Values estimated by a neural network for real and hypothetical materials

crystal & space group & functional & shear modulus [GPa] \\
\hline
Al$_{3}$Zn$_{2}$Ag$_{7}$ & P1 & ML-DFT (r2SCAN) & 31.0 \\
ReNiP$_{4}$ & P2/m & ML-r2SCAN+rVV10 & 129 \\
Pt$_{6}$Y$_{5}$La$_{4}$ & P4mm & ML-DFT (r2SCAN) & 20.0 \\
Fe$_{3}$In$_{9}$ZnLa$_{26}$ & C2/m & ML-DFT (r2SCAN) & 17.4 \\